Rough figures, taken from calculations and perturbed at random.

Note on the La-Sc pair (La_Zr–Sc_Zr) in m-ZrO2 (remark: the host may rearrange around La_Zr–Sc_Zr(0)): metastable transition level ε(0/1-) measured from the VBM with approximate DFT-r2SCAN is 0.32 eV.
In the case of the Se-H pair (Se_As–H_i) in zinc blende GaAs (F-43m, #216), the metastable transition level ε(2+/1+) measured from the VBM from approximate DFT-HSE06 is about 1.01 eV.
What does approximate PBE0 give for the metastable transition level ε(3-/4-) measured from the VBM of the Ge-vacancy pair (Ge_Si–V_Si) in β-Si3N4 (remark: Ge_Si–v_Si(-4) may not be converged; Ge_Si–v_Si can rearrange into a lower defect)? about 3.45 eV.
The metastable transition level ε(5+/4+) measured from the VBM that approximate DFT-r2SCAN assigns to the N-Ta pair (N_O–Ta_Hf) in ferroelectric orthorhombic HfO2 is 0.06 eV.
For C on O's site next to interstitial Li in monoclinic HfO2 (P21/c) (remark: the host may rearrange around C_O–Li_i(+7); C_O–Li_i(+7) may not be converged), the metastable transition level ε(7+/6+) measured from the VBM at the approximate DFT-r2SCAN level of theory is about 1.3 eV.
Here the metastable transition level ε(1-/2-) measured from the VBM for the vacancy-H pair (V_In–H_i) in bixbyite In2O3 is given by approximate DFT-HSE06 as 1.5 eV.
Method: approximate DFT-r2SCAN; property: metastable transition level ε(1-/2-) measured from the VBM; structure: F on O's site next to interstitial H in alpha-quartz SiO2 (P3221); value: 4.8 eV.
Result for the C-O pair (C_Si–O_i) in beta-Si3N4 (P63/m, #176) (remark: C_Si–O_i(-4) can rearrange into a lower defect; some electrons of C_Si–O_i(-4) may be the host's own; C_Si–O_i(-4) may not be converged; C_Si–O_i can rearrange into a lower defect), approximate DFT-r2SCAN level, metastable transition level ε(3-/4-) measured from the VBM: about 3.72 eV.
We report the approximate DFT-r2SCAN metastable transition level ε(0/1-) measured from the VBM for the Li-P pair (Li_Ga–P_N) in wurtzite GaN (remark: Li_Ga–P_N can rearrange into a lower defect) as 1.11 eV.
Approximate DFT-HSE06 predicts the metastable transition level ε(0/1-) measured from the VBM for the Ga-H pair (Ga_Al–H_i) in theta-Al2O3 to be 3.5 eV.
The entry for an O-on-N substitution (O_N) in beta-Si3N4 (remark: the host may rearrange around O_N(-3); some electrons of O_N(-3) may be the host's own) records the approximate DFT-r2SCAN metastable transition level ε(2-/3-) measured from the VBM as about 3.61 eV.
At the approximate DFT-r2SCAN level, the metastable transition level ε(1-/2-) measured from the VBM for the Al-Al pair (Al_Hf–Al_Hf) in monoclinic HfO2 is 0.3 eV.
In the approximate DFT-HSE06 description of Si on Hf's site next to a vacancy of Zr in HfZrO4 (Pc, an ordered alloy) (remark: Si_Hf–v_Zr can rearrange into a lower defect), the metastable transition level ε(2-/3-) measured from the VBM is 1.6 eV.
The value we adopt for the approximate DFT-HSE06 metastable transition level ε(1-/2-) measured from the VBM of the Na-H pair (Na_Mg–H_i) in periclase (MgO) is about 4.8 eV.
Approximate DFT-HSE06 predicts the metastable transition level ε(2+/1+) measured from the VBM for a N vacancy (V_N) in β-Si3N4 to be 0.4 eV.
